These calculated values have been blurred a little, so none is exact

According to approximate HSE06 hybrid DFT, Si-site B next to O-site F in Hf1 O4 Si1 (I41/amd, no. 141) has a pairing energy for B(Si)′ + F(O)^• → (B(Si)-F(O))^× (positive if bound) of 1.66 eV.

According to approximate HSE06 hybrid DFT, Al-site Hf next to a missing Al atom in rhombohedral LaAlO3 has a pairing energy for neutral pair from neutral constituents (positive if bound) of 3.84 eV.

According to approximate HSE06 hybrid DFT, Hf-site Al next to Hf-site La in ordered Hf0.5Zr0.5O2 (Pc, no. 7) (an ordered alloy) (remark: the host may rearrange around Al_Hf–La_Hf(+2); the host may rearrange around Al_Hf(+1); the host may rearrange around La_Hf(+1)) has a pairing energy for Al(Hf)^• + La(Hf)^• → (Al(Hf)-La(Hf))^•• (positive if bound) of 1.47 eV.

At the approximate HSE06 hybrid DFT level, Al-site Hf next to O-site N in alpha-Al2O3 (R-3c, no. 167) shows a pairing energy for Hf(Al)^• + N(O)^• → (Hf(Al)-N(O))^•• (positive if bound) of 0.3 eV.

According to approximate HSE06 hybrid DFT, Al-site Be next to As-site O in zinc-blende AlAs has a pairing energy for p-type limit, EF = Ev (positive if bound) of 0.98 eV.

At the approximate HSE06 hybrid DFT level, Sn-site K next to a missing O atom in α-SnO shows a pairing energy for K(Sn)′ + v(O)^•• → (K(Sn)-v(O))^• (positive if bound) of 1.12 eV.

At the approximate HSE06 hybrid DFT level, Sc on Hf's site next to interstitial H in monoclinic HfO2 (P21/c) shows a pairing energy for neutral pair from neutral constituents (positive if bound) of 5.51 eV.

At the approximate HSE06 hybrid DFT level, In-site Be next to P-site C in ZB InP shows a pairing energy for Be(In)′ + C(P)′ → (Be(In)-C(P))′′ (positive if bound) of -0.91 eV.

At the approximate HSE06 hybrid DFT level, Zr-site Ca next to Zr-site Hf in monoclinic ZrO2 (remark: the host may rearrange around Ca_Zr–Hf_Zr(0); the host may rearrange around Ca_Zr(0)) shows a pairing energy for neutral pair from neutral constituents (positive if bound) of -0.43 eV.

According to approximate HSE06 hybrid DFT, O-site F next to a missing Ga atom in β-Ga2O3 (C2/m, no. 12) (remark: v_Ga can rearrange into a lower defect) has a pairing energy for neutral pair from neutral constituents (positive if bound) of 4.02 eV.

At the approximate HSE06 hybrid DFT level, C on Si's site next to N on O's site in alpha-quartz SiO2 (P3221) shows a pairing energy for C(Si)^× + N(O)′ → (C(Si)-N(O))′ (positive if bound) of 0.2 eV.

According to approximate HSE06 hybrid DFT, N on O's site next to Y on Zr's site in ZrSiO4 (I41/amd) has a pairing energy for EF = Ev + Eg/2 (positive if bound) of -0.83 eV.

At the approximate HSE06 hybrid DFT level, In-site Sn next to In-site W in Ga1 In1 O4 Zn1 (P2/m, no. 10) (an ordered alloy) (remark: Sn_In–W_In(+4) may not be converged; W_In(+3) may not be converged) shows a pairing energy for Sn(In)^• + W(In)^••• → (Sn(In)-W(In))^•••• (positive if bound) of -0.53 eV.

At the approximate HSE06 hybrid DFT level, As on Ga's site next to As on Ga's site in zinc-blende GaAs (F-43m) (remark: the host may rearrange around As_Ga–As_Ga(0)) shows a pairing energy for As(Ga)^× + As(Ga)^× → (As(Ga)-As(Ga))^× (positive if bound) of 0.23 eV.

At the approximate HSE06 hybrid DFT level, In-site Hf next to O-site N in bixbyite In2O3 (Ia-3, no. 206) shows a pairing energy for Hf(In)^• + N(O)^• → (Hf(In)-N(O))^•• (positive if bound) of 0.19 eV.

At the approximate HSE06 hybrid DFT level, Si-site B next to Si-site Ge in beta-Si3N4 shows a pairing energy for neutral pair from neutral constituents (positive if bound) of -0.1 eV.